Nb₈C₃N₂ (C2/m, No. 12), (1 3 1) face / ML-r2SCAN / work function φ 3.69 eV
Ta₅Si₁₀Pd₆Pt₉ (P4/mmm, No. 123), (0 0 1) face / ML-r2SCAN / work function φ 4.83 eV
Co3SbTe2 (P63/mmc), (10-10) surface / ML-r2SCAN+rVV10 / work function φ 4.72 eV
hafnium titanium oxide HfTi₄O (C2/c, No. 15), (3 3 1) face / ML-r2SCAN+rVV10 / work function φ 3.53 eV